Learned estimates of DFT results for known or invented materials (not simulated directly).

1. FeCoBi2MoO9 [R3m]: ML-r2SCAN+U CBM effective mass 5.7 m0